Rough figures, taken from calculations and perturbed at random

compound; space group; system; functional; remark; result
wurtzite GaN; P63mc; Cd on Ga's site next to O on N's site; approximate HSE; -; Eb (Fermi energy at the valence band edge, > 0 is attractive) 0.44 eV
4H-SiC; -; C_i-Ga_Si; approximate HSE; -; Eb (Ga_Si⁻¹ + C_i⁺² ⇌ (Ga_Si-C_i)⁺¹, > 0 is attractive) 1.74 eV
m-HfO2; -; Ca_Hf-C_O; approximate HSE; -; Eb (C_O⁺⁴ + Ca_Hf⁻² ⇌ (C_O-Ca_Hf)⁺², > 0 is attractive) 2.21 eV
HfZrO4; Pc; interstitial H next to interstitial H, an ordered alloy; approximate HSE; -; Eb (H_i⁺¹ + H_i⁺¹ ⇌ (H_i-H_i)⁺², > 0 is attractive) -0.44 eV
diamond cubic Si; Fd-3m; Mn_i-Au_Si; approximate HSE; -; Eb (Au_Si⁰ + Mn_i⁺¹ ⇌ (Au_Si-Mn_i)⁺¹, > 0 is attractive) 1.52 eV
h-BN; -; Si_B-N_B; approximate HSE; -; Eb (N_B⁺¹ + Si_B⁺¹ ⇌ (N_B-Si_B)⁺², > 0 is attractive) -0.9 eV
sapphire (Al2O3); -; Ti_Al-Ga_Al; approximate HSE; some electrons of Ga_Al(-2) may be the host's own; Eb (Ga_Al⁻² + Ti_Al⁻¹ ⇌ (Ga_Al-Ti_Al)⁻³, > 0 is attractive) -0.72 eV
monoclinic ZrO2; P21/c; Ge on Zr's site next to a vacancy of O; approximate HSE; -; Eb (neutral defects, > 0 is attractive) 2.44 eV